These calculated values have been blurred a little, so none is exact

Compound  Case  Method  Energy barrier for diffusion (excluding formation) (along [0 0 1]) [eV]
polar orthorhombic HfO2  -2 state of mobile interstitial C  approximate r2SCAN  0.67